formula; space group; method; shear modulus of elasticity [GPa]
Au3 Mg1 Pd1; No. 8; ML-r²SCAN; 34.3
Mn1 Se4 V2; No. 148; ML-r2SCAN+D4; 36.8
CsTh4Ga3Si7; P-6m2; ML-r²SCAN; 38.5
Ac3 Ag1 S2; No. 129; ML-r2SCAN+rVV10; 26.7
Cu1 Pu1 Rh3 Si4 Y2; No. 225; ML-r²SCAN; 61
As1 Ce3 Se1; No. 129; ML-r²SCAN; 37.4
MoFe4Sb4; I4/m; ML-r²SCAN; 26.3
Ag1 Hg1; No. 51; ML-r²SCAN; 14.5
Na2ScPt9Si5; C2; ML-r²SCAN; 46.5
Ru2 Si3 Tb2 Zn1; No. 123; ML-r²SCAN; 76
Au1 Sb2; No. 14; ML-r²SCAN; 27.5
N3 Nb1 Ti2; No. 62; ML-r²SCAN; 187